Machine-learning estimates, not calculations

Crystal, Symmetry, System, Theory, Result
α-quartz SiO₂, "P3₂21, No. 154", O vacancy neighboring a Be substitutional on Si, ML-estimated HSE06, binding energy of the complex (isolated defects minus complex) for Be_Si²⁻ + V_O⁰ -> (Be_Si-V_O)²⁻ 0.26 eV
m-ZrO₂, -, C interstitial defect neighboring a Be substitutional on Zr, ML-estimated HSE06, binding energy of the complex (isolated defects minus complex) for Be_Zr²⁻ + Cᵢ⁰ -> (Be_Zr-Cᵢ)²⁻ 1.64 eV
wurtzite ZnO, P63mc, interstitial H next to interstitial Li, ML-estimated HSE06, binding energy of the complex (isolated defects minus complex) for E_F at the CBM -0.32 eV
C, "Fd3̄m, No. 227", substitutional Pd impurity neighboring a substitutional Al impurity, estimated HSE06, binding energy of the complex (isolated defects minus complex) for Al_C⁻ + Pd_C²⁻ -> (Al_C-Pd_C)³⁻ -0.91 eV
bixbyite In₂O₃, -, Li interstitial defect neighboring a Ga substitutional on O, ML-HSE06, binding energy of the complex (isolated defects minus complex) for neutral pair from neutral constituents 1.13 eV
θ-Al₂O₃, "C2/m, No. 12", Zr substitutional on Al neighboring a N substitutional on O, estimated HSE06, binding energy of the complex (isolated defects minus complex) for N_O⁻ + Zr_Al⁰ -> (N_O-Zr_Al)⁻ 0.32 eV
alpha-Ge, -, K interstitial defect neighboring a substitutional Sb impurity, ML-predicted HSE06, binding energy of the complex (isolated defects minus complex) for neutral pair from neutral constituents -0.07 eV
monoclinic Ga₂O₃, -, Fe interstitial defect neighboring a P substitutional on Ga, surrogate HSE06, binding energy of the complex (isolated defects minus complex) for P_Ga²⁺ + Feᵢ⁺ -> (P_Ga-Feᵢ)³⁺ -0.71 eV
HfO2, Pca21, Lu on Hf's site next to Sc on Hf's site, estimated HSE06, binding energy of the complex (isolated defects minus complex) for Lu_Hf⁻ + Sc_Hf⁻ -> (Lu_Hf-Sc_Hf)²⁻ -0.15 eV
3C-SiC, "F4̄3m, No. 216", Pt substitutional on Si neighboring a P substitutional on C, ML-HSE06, binding energy of the complex (isolated defects minus complex) for P_C⁺ + Pt_Si²⁻ -> (P_C-Pt_Si)⁻ 1.45 eV
wurtzite GaN, "P6₃mc, No. 186", Hf substitutional on Ga neighboring an As substitutional on N, ML-predicted HSE06, binding energy of the complex (isolated defects minus complex) for As_N⁺ + Hf_Ga⁺ -> (As_N-Hf_Ga)²⁺ -0.53 eV
BN, "F4̄3m, No. 216", Ga substitutional on B neighboring a Be substitutional on B, surrogate HSE06, binding energy of the complex (isolated defects minus complex) for neutral pair from neutral constituents 0.26 eV
zircon (ZrSiO₄), -, Sb substitutional on Zr neighboring an In substitutional on Zr, estimated HSE06, binding energy of the complex (isolated defects minus complex) for In_Zr⁻ + Sb_Zr⁺ -> (In_Zr-Sb_Zr)⁰ 0.3 eV
InGaZnO₄, "P2/m, No. 10", "F substitutional on O neighboring a Ba substitutional on In, an ordered alloy", ML-estimated HSE06, binding energy of the complex (isolated defects minus complex) for neutral pair from neutral constituents 2.99 eV
tetragonal SnO, -, C interstitial defect neighboring a Lu substitutional on Sn, ML-HSE06, binding energy of the complex (isolated defects minus complex) for Lu_Sn⁻ + Cᵢ²⁺ -> (Lu_Sn-Cᵢ)⁺ 0.87 eV
Si-I, -, Mn interstitial defect neighboring a substitutional Zn impurity, estimated HSE06, binding energy of the complex (isolated defects minus complex) for Zn_Si²⁻ + Mnᵢ⁺ -> (Zn_Si-Mnᵢ)⁻ 1.5 eV